To the reader: each result here is what a machine-learned model estimates the named functional would give, not a calculation or measurement. Some random noise has been added.

If surrogate HSE06 is used for an interstitial Cr atom next to a single Si atom replacing Se in ZnSe, the resulting pair dissociation energy (energy needed to split the neutral pair into isolated neutral defects) is 3.54 eV.
Our surrogate HSE06 estimate of the pair binding energy for a pair of adjacent defects in ZrSiO4 comprising the As_O substitutional defect and substitutional C on the O site (remark: all defects neutral) is about 1.98 eV.
Turning to Pd at an interstitial site next to a single Li interstitial in ZrO2, the surrogate HSE06 pair binding strength (energy by which the neutral pair lies below its separate neutral constituents) amounts to 0.9 eV.
With the surrogate HSE06 functional, the neutral-pair binding energy (positive when the pair is more stable than its separate neutral parts) for Co on the Zr sublattice paired with Bi occupying one O site at nearest-neighbour distance in ZrO2 works out to 4.96 eV.
Next is a pair of adjacent defects in ZnS comprising a single N atom replacing S and one Cl atom in an interstitial position, where surrogate HSE06 puts the pair dissociation energy (energy needed to split the neutral pair into isolated neutral defects) at 2.2 eV.
For a system consisting of the first-neighbour pair formed by the In-on-Si substitution and a single Ag interstitial in Si2N2O (Cmc21), the surrogate HSE06 defect binding energy (pair and separate parts all uncharged, positive means bound) is 5.0 eV.
Within surrogate HSE06, the pair binding energy for the nearest-neighbour configuration of a vacancy left by a missing Zn atom and Si on the O sublattice in InGaZnO4 (remark: all defects neutral) comes to about 6.8 eV.
Method: surrogate HSE06; property: pair dissociation energy (energy needed to split the neutral pair into isolated neutral defects); structure: one B atom in an interstitial position adjacent to O occupying one N site in wurtzite GaN; value: 0.4 eV.
For the pair binding energy (neutral charge states, negative if unbound) for bulk hexagonal BN containing the Nb_i defect and the B vacancy as nearest neighbours, the surrogate HSE06 value is 8.97 eV.
The entry for the 1NN complex of interstitial Ag with the F_O substitutional defect in β-Ga2O3 records the surrogate HSE06 neutral-state binding energy as about 0.2 eV.
The surrogate HSE06 prediction for the defect-pair binding energy (all species neutral, positive for attraction) of substitutional Cd on the La site directly beside a single C atom replacing O in rhombohedral LaAlO3 is about 0.62 eV.
